Output of a DFT surrogate (not simulated directly).

[ML-r2SCAN+rVV10] GaNbMoO7 (P3m1): effective mass of holes = 4.0 m_e
[ML-r²SCAN] Lu4Mn3Ni3O12 (P-1): effective mass of holes = 5.2 m_e
[ML-r²SCAN] Cs9Al2Hg6F33 (P6122): effective mass of holes = 18.5 m_e
[ML-HSE06 with spin-orbit coupling where it matters, averaged at 300 K, over all directions] CCdO2 (R-3m): ⟨mh*⟩ (HSE06) = 1.11 m_e